Throughout this document, values are a machine-learned model's estimates of what the named functional would produce, not calculations or measurements. Some random noise has been added.

The relaxed work of adhesion that surrogate r2SCAN+rVV10 assigns to the Cr(110)/LiTaO3(10-10) (lithium niobate type) interface after the addition of 0.62 ML of sulfur (remark: this method failed a lab check: a work of adhesion's change between two substrates) is 0.3 J/m^2.
Result for a pair made of a vanadium interstitial defect and a S interstitial defect in ZnTe, surrogate HSE06 hybrid DFT level, binding energy Eb for neutral defects (positive if bound): 2.7 eV.
Property: association energy (isolated defects minus complex) for neutral pair from neutral constituents; system: the Co_Sr–P_O center in tetragonal strontium titanate (I4/mcm); surrogate HSE06 hybrid DFT value: 3.3 eV.
We consider a nearest-neighbor Au_i–La_In pair in CuAu-I ordered InGaAs2 (modeled as an ordered alloy), for which the surrogate HSE06 hybrid DFT E_b (positive if bound) for neutral defects is 1.3 eV.
The entry for Fe on Si's site next to Sb on Si's site in diamond cubic Si (Fd-3m) records the surrogate HSE06 hybrid DFT pairing energy (> 0 is attractive) for neutral defects as about 1.32 eV.
